cubic CdTe (100)/cubic BP (110) heterostructure
functional: ML-r2SCAN+rVV10 with HSE06 band edges
valence band step from BP to CdTe: -0.14 eV